Estimated by a model fitted to DFT

Compound; Functional; Remark; Work of separation (WoS) [J/m²]
Pm-3m VIr3(111) on P63/mcm Nb5N6(0001); ML-predicted r2SCAN+rVV10; -; 3.1
P42/mnm MoO2(001) on P6/mmm YSi2(10-10); ML-predicted r2SCAN+rVV10; -; 1.3
film of tetragonal Co2B(110) on γ′-Cu3Al(001); ML-predicted r2SCAN+rVV10; -; 3.9
Fm-3m CdO(100) on Pnma BaCO3(100); ML-predicted r2SCAN+rVV10; -; 0.6
film of cubic TiW(111) [bcc (111)] on body-centered tetragonal In(110); ML-predicted r2SCAN+rVV10; -; 2.9
film of cubic Ir(110) on rhombohedral LaCuO3(01-12); ML-predicted r2SCAN+rVV10; -; 4.2
film of cubic GaSb(100) on cubic GeTe(110); ML-predicted r2SCAN+rVV10; -; 0.5
film of orthorhombic Ru5Si3(100) on β-Mg2V2O7(001); ML-predicted r2SCAN+rVV10; this method failed a lab check: work of separation; 1.3